Estimates, from a fitted model

# ML-estimated band gap [electron volts]; ML-estimated static dielectric constant ε(0)
PSbTe3, 0.63 100
Li2Ge2Se5, 2.14 10
Gd3AlFeS7, 1.59 16
P0.9I0.1, 1.61 11
Mg0.8Cd0.2S, 4.01 7.1
Yb4Ge3O12, 4.19 13
FeZnMo3S8, 0.78 13
In0.83Ga1.17HgSe4, 1.76 13